Estimated by a model fitted to DFT

1. 4H-SiC, As in place of one Si atom paired with an O_Si substitution: ML-HSE06 (remark: shallow levels aren't counted) ε(+2/+1) referenced to the valence band edge 0.61 eV
2. HfZrO4 (Pc), As_Zr-F_O pair, an ordered alloy: surrogate HSE06 (remark: shallow levels aren't counted) ε(+2/0) above the valence band maximum 3.24 eV
3. α-quartz SiO2, P atom occupying a Si site next to an extra, interstitial C atom: surrogate HSE06 (remark: shallow levels aren't counted) thermodynamic +2/+1 level above the valence band 1.87 eV
4. rock-salt MgO, Ba substituting for Mg immediately neighbouring an empty Mg lattice site: ML-predicted HSE06 (remark: shallow levels aren't counted) position of the +1/0 level above the VBM 0.77 eV